Meanwhile, the ML-estimated bandgap of CaBr0.06Cl1.94 is 7.38 eV.

Meanwhile, the ML-estimated transverse sound velocity of YGa₁.₈Al₀.₂ is 3.12 km s⁻¹.

Meanwhile, the ML-estimated bandgap of AgCaBaS₃ is 1.45 eV.

Meanwhile, the ML-estimated bandgap of ZrSr₂O₄ is 5.30 eV.